Surrogate-model predictions

wurtzite GaN (P63mc), interstitial Be next to interstitial Be / ML-estimated HSE (remark: shallow levels aren't counted) / (+2/+1) level's depth below the conduction band minimum 0.16 eV
InGaZnO4 (P2/m), Be on Ga's site next to interstitial F, an ordered alloy / ML-HSE (remark: shallow levels aren't counted) / (0/−1) level's depth below the conduction band minimum 1.71 eV
HZO (HfZrO$_{4}$) (Pc, monoclinic), F-I pair (F$_\text{O}$–I$_\text{O}$), ordered arrangement of the alloy atoms / ML-HSE (remark: shallow levels aren't counted) / (+6/+4) level's depth below the conduction band minimum 5.21 eV
4H-silicon carbide, Cl-Cl pair (Cl$_\text{C}$–Cl$_\text{C}$) / surrogate HSE (remark: shallow levels aren't counted) / (+4/+3) level's depth below the conduction band minimum 1.78 eV